Compound & Symmetry & Theory & Remark & Result \\
\hline
Fe2Ti3Ca(AsO4)6 & P1 & ML-r2SCAN+U shifted to the HSE06 gap & - & direct optical absorption coefficient α at λ = 589 nm 0 per μm \\
SrPd$_2$Ge & Cmcm & ML-r2SCAN meta-GGA & - & T$_{lum}$ (film thickness 10 nm) 37 % \\
LaZn$_2$ & P6$_3$/mmc & ML-r2SCAN meta-GGA & - & spectral extent of optical hyperbolicity 0.00 eV \\
amorphous Hf58Al31Zr11 oxide & - & ML-r2SCAN+rVV10 & a learned potential made the glass & average cation coordination number 5.9 \\
Ra3Na2Al5Bi3Te2S14 & P212121 & ML-r2SCAN+rVV10 & - & mass density 4.7 g/cm³ \\
ScHfPdCu & F$\bar{4}$3m & ML-r2SCAN meta-GGA & - & imaginary part of the interband dielectric function at 1.5 eV 9 \\
Sn$_3$GeBr$_8$ & R$\bar{3}$m & ML-r2SCAN+rVV10 & - & mass density 4.5 g/cm³ \\
YOsH5 & Cmcm & ML-r2SCAN + SOC & - & k-linear spin-splitting coefficient of the valence band 0.000 eV Å \\
K$_3$SiH$_7$ & P4/mbm & ML-r2SCAN shifted to the HSE06 gap & - & RI at 589 nm 1.7 \\
BaNa6Si3B6O24F2 & P3m1 & ML-r2SCAN meta-GGA & - & maximum longitudinal piezoelectric voltage coefficient g$_{33}$* 85 mV m/N \\
Rb$_2$NaCa$_2$TiSi$_7$O$_{19}$(OH) & P$\bar{1}$ & ML-r2SCAN meta-GGA & - & band gap E$_g$ neglecting spin-orbit coupling (r2SCAN) 3.9 eV \\
La$_{20}$In$_6$Ir$_9$O$_5$ & P1 & ML-r2SCAN meta-GGA & - & root-mean-square Fermi velocity 1.7 ×10⁵ m/s \\
Ba$_2$Sc$_2$Sb$_2$O & I$\bar{4}$3m & ML-r2SCAN meta-GGA & - & root-mean-square Fermi velocity 2.3 ×10⁵ m/s \\
KNaSnPd3O6 & P-3m1 & ML-HSE06 hybrid DFT & - & predicted smallest valence-to-conduction band separation at the same k-point 2.9 eV \\
FeCoO(PO$_4$) & Cc & ML-r2SCAN+U & - & maximum phonon gap width Δω$_{max}$ 232 1/cm \\
CaLuClO6 & P-31c & ML-r2SCAN shifted to the HSE06 gap & - & refractive index at 589 nm for light polarized along c 1.8 \\
URuB$_4$ & Cmmm & ML-r2SCAN meta-GGA & - & universal anisotropy index (5G_V/G$_R$ + K$_V$/K$_R$ − 6) 0.13 \\
CoRuIn$_4$ & I4/mcm & ML-r2SCAN meta-GGA & - & ρ$_0$ × λ 22 ×10⁻¹⁶ Ω m² \\
PtGe$_6$Al$_2$ & C2/m & ML-r2SCAN meta-GGA & - & imaginary permittivity ε″ at 633 nm 17 \\
TaMo$_2$ & Fmmm & ML-r2SCAN meta-GGA & - & reflectance at a wavelength of 450 nm 57 % \\
Na2Zn2O3 & P21/c & ML-r2SCAN meta-GGA & - & single-crystal elastic constant C11 130 GPa \\
Na$_2$BaCr$_2$O$_8$ & R$\bar{3}$m & ML-r2SCAN meta-GGA & - & electron mass parallel to the c-axis 6 m_e \\
orthorhombic Ag$_2$SO$_4$(011) with a tetragonal CrO$_2$(110) overlayer & - & ML-r2SCAN+rVV10 & - & interfacial dipole energy 0.3 eV \\
BiScSe3 & P21/m & ML-r2SCAN+rVV10 shifted to the HSE06 gap & - & RI at 589 nm 3.9 \\
Ho4TiAs5 & P4/mmm & ML-r2SCAN meta-GGA & - & imaginary permittivity ε″ at 633 nm 12 \\
MoHf$_5$N$_4$ & C2/m & ML-r2SCAN meta-GGA & - & Young's modulus E 354 GPa \\
CeHTe & P$\bar{6}$m2 & ML-r2SCAN meta-GGA & - & energy separation between the two highest valence bands 0.10 eV \\
Ru2TiGa & Fm-3m & ML-r2SCAN meta-GGA & - & colour parameter L* 78 \\
Sc2ZnCo3 & P63/mmc & ML-r2SCAN meta-GGA & - & largest principal plasma frequency 3.5 eV \\
CaGa4O7 & Pmn21 & ML-r2SCAN meta-GGA & - & strongest infrared line wavenumber 634 1/cm \\
orthorhombic Pb$_3$O$_4$(100)/trigonal TiS$_2$(0001) interface & - & ML-r2SCAN+rVV10 with HSE06 band edges & - & conduction band step from the substrate to the film 0.4 eV \\
CsAgAl$_2$Cl$_8$ & P$\bar{3}$ & ML-r2SCAN+rVV10 & - & electron effective mass m$_n$* (density of states) 0.4 m_e \\